Estimates, from a fitted model

Columns: ML-estimated work function [electron volts]; ML-estimated formation enthalpy [eV/atom]; ML-estimated volume modulus [GPa]
Ca4N5 = 2.51, -0.75, 79
Ni9Se8 = 5.24, -0.37, 100
Ho2CdSi2 = 3.80, -0.71, 90
Mg0.95Zn0.05 = 3.63, -0.01, 37
CrTaS4 = 5.27, -1.0, 48
CsMgI3 = 4.08, -1.5, 12
BaCo2Se4 [C2/m, monoclinic] = 4.50, -0.8, 42
O5Br7 = 5.54, -0.11, 11
Ni8Ga = 4.83, -0.15, 190
CuBa0.9Sm0.1 = 2.44, -0.08, 20
PbBi1.5Sb0.5Te4 = 5.12, -0.22, 39
Rb6LiTe3I19 = 5.00, -0.9, 13
FeN6 = 4.91, 0.59, 22
Ge0.1Sn0.9 = 4.35, -0.03, 52
Ca3BaO = 2.78, -1.3, 28
Cu3SeO6 = 6.31, -0.9, 71